Estimated by a model fitted to DFT

estimated HSE06 predicts that a nearest-neighbor pair of Mo replacing a La atom and a Fe atom occupying a La site in rhombohedral LaAlO3 has a binding energy (positive if they attract) (Fe_La(0) + Mo_La(+2) → Fe_La–Mo_La(+2)) of 0.37 eV.